Surrogate-model predictions

cubic Na(110) on a cubic MgO(100) substrate was studied in ML-r2SCAN+rVV10 (remark: this method failed a lab check: work of separation), where its work of separation equals 0.2 J/m². orthorhombic YSi(111) on a cubic CaS(100) substrate was studied in ML-r2SCAN+rVV10 (remark: this method failed a lab check: work of separation), where its work of separation equals 0.61 J/m². Within ML-r2SCAN+rVV10, cubic LuMg(110) on an orthorhombic MgNb2O6(100) substrate (remark: this method failed a lab check: work of separation) is found to have a work of separation of 2.43 J/m². Within ML-r2SCAN+rVV10, hexagonal V2AlC(0001) on a cubic PdAs2(111) substrate is found to have a work of separation of 3.75 J/m².